Output of a DFT surrogate for known or invented materials (not first-principles results):

[ML-r2SCAN meta-GGA] SrPdGeO5 (#15), one strontium and one germanium atom with their lattice sites swapped, charge: 0: site-exchange energy for two neighboring atoms = 4.85 eV
[ML-r2SCAN meta-GGA] Pt2As2N (#164), one platinum and one arsenic atom with their lattice sites swapped, charge: 0: site-exchange energy for two neighboring atoms = 1.98 eV
[ML-r²SCAN+rVV10] K4NdDy3Te8 (#166), one dysprosium and one neodymium atom with their lattice sites swapped, charge: 0: site-exchange energy for two neighboring atoms = -0.08 eV
[ML-r2SCAN meta-GGA] CaZn2Al2 (#139), one aluminum and one zinc atom with their lattice sites swapped, charge: 0: site-exchange energy for two neighboring atoms = 0.09 eV
[ML-r2SCAN meta-GGA] strontium magnesium disilicate (Sr2MgSi2O7) (#113), one magnesium and one silicon atom with their lattice sites swapped, charge: 0: site-exchange energy for two neighboring atoms = 2.84 eV
[ML-r2SCAN meta-GGA] K2BeC6H3 (#165), one hydrogen and one beryllium atom with their lattice sites swapped, charge: 0: site-exchange energy for two neighboring atoms = 2.66 eV
[ML-r2SCAN meta-GGA] Pt3Ga5Ge (#15), one germanium and one platinum atom with their lattice sites swapped, charge: 0: site-exchange energy for two neighboring atoms = 1.41 eV
[ML-r²SCAN+rVV10] Zr3Ni4Sb2As2 (#121), one nickel and one antimony atom with their lattice sites swapped, charge: 0: site-exchange energy for two neighboring atoms = 4.20 eV